Surrogate-model predictions

ML-predicted HSE06 hybrid DFT run on 4H-silicon carbide, vanadium on the silicon site paired with interstitial potassium (remark: shallow levels aren't counted) finished: trap level E_t − E_v (+/0) = 1.46 eV
estimated r2SCAN meta-GGA run on wurtzite zinc oxide, interstitial titanium diffusion, singly positive finished: migration barrier = 1.03 eV